- Ta2O5–TiO2–GeO2–ZrO2 glass (33.3 mol% Ta2O5, 33.3 mol% TiO2, 22.7 mol% GeO2, 10.7 mol% ZrO2): ML-r²SCAN+rVV10 (remark: a learned potential made the glass) formation energy -2.92 eV atom⁻¹
- In2O3–SiO2–P2O5 glass (74.5 mol% In2O3, 18.2 mol% SiO2, 7.3 mol% P2O5): ML-r²SCAN+rVV10 (remark: a learned potential made the glass) formation energy -2.00 eV atom⁻¹
- Fe69Ni8B23 glass (at.%): ML-r²SCAN (remark: a learned potential made the glass) formation energy 0.01 eV atom⁻¹
- SiO2–ZrO2–P2O5 glass (89.8 mol% SiO2, 8.2 mol% ZrO2, 2 mol% P2O5): ML-r²SCAN+rVV10 (remark: a learned potential made the glass) formation energy -2.99 eV atom⁻¹
- Ge12Te11Se62S15 glass (at.%): ML-r²SCAN+rVV10 (remark: a learned potential made the glass) formation energy -0.01 eV atom⁻¹
- MgO–WO3–ZnO–SiO2 glass (50 mol% MgO, 24 mol% WO3, 20 mol% ZnO, 6 mol% SiO2): ML-r²SCAN+rVV10 (remark: a learned potential made the glass) formation energy -2.50 eV atom⁻¹
- Si0.78La0.17Ta0.05O1.27N0.45 glass: ML-r²SCAN+rVV10 (remark: a learned potential made the glass) formation energy -2.57 eV atom⁻¹
- Nb34Sb42Te24 glass (at.%): ML-r²SCAN+rVV10 (remark: a learned potential made the glass) formation energy -0.12 eV atom⁻¹
- Na95Se5 glass (at.%): ML-r²SCAN+rVV10 (remark: a learned potential made the glass) formation energy -0.15 eV atom⁻¹
- Al34Se25S41 glass (at.%): ML-r²SCAN+rVV10 (remark: a learned potential made the glass) formation energy -0.94 eV atom⁻¹
- GeO2–HfO2–ZrO2 glass (45 mol% GeO2, 38 mol% HfO2, 17 mol% ZrO2): ML-r²SCAN+rVV10 (remark: a learned potential made the glass) formation energy -2.79 eV atom⁻¹
- amorphous Si68La25Mg4B3 oxide: ML-r²SCAN+rVV10 (remark: a learned potential made the glass) formation energy -3.18 eV atom⁻¹
- W79Se4S17 glass (at.%): ML-r²SCAN+rVV10 (remark: a learned potential made the glass) formation energy 0.21 eV atom⁻¹
- Ta2O5–GeO2–HfO2 glass (31.6 mol% Ta2O5, 52.6 mol% GeO2, 15.8 mol% HfO2): ML-r²SCAN+rVV10 (remark: a learned potential made the glass) formation energy -2.60 eV atom⁻¹
- HfO2–TiO2–ZrO2 glass (47 mol% HfO2, 30 mol% TiO2, 23 mol% ZrO2): ML-r²SCAN+rVV10 (remark: a learned potential made the glass) formation energy -3.59 eV atom⁻¹
- amorphous Si75Y18La7 oxynitride with 18% N: ML-r²SCAN+rVV10 (remark: a learned potential made the glass) formation energy -2.81 eV atom⁻¹